Predictions of a model fitted to DFT for known or invented materials (not first-principles results):

When Fe8NbO13F3 (#225) is calculated with ML-r2SCAN+U, the hole effective mass m_p* is 1.90 m0.

We ran ML-r2SCAN+rVV10, averaged at 300 K on AlMgF5 (#71) and found that its average hole effective mass is 5.0 m0.

When P16H14CdN6 (#14) is calculated with ML-r2SCAN+rVV10, the hole effective mass m_p* is 3.07 m0.

We ran ML-r2SCAN+U on PtMn2Ba3O9 (#194) and found that its hole effective mass m_p* is 4.5 m0.

We ran ML-r2SCAN+rVV10 on In8RbCs3Br28 (#2) and found that its hole effective mass m_p* is 9.7 m0.

When In2Sb3O5F5 (#6) is calculated with ML-r2SCAN+U, the hole effective mass m_p* is 2.75 m0.

We ran ML-r2SCAN+U on CaSc2MnIn2O8 (P-1) and found that its hole effective mass m_p* is 8.4 m0.

When C16H11ClO2 (#158) is calculated with ML-r2SCAN+rVV10, the hole effective mass m_p* is 7.8 m0.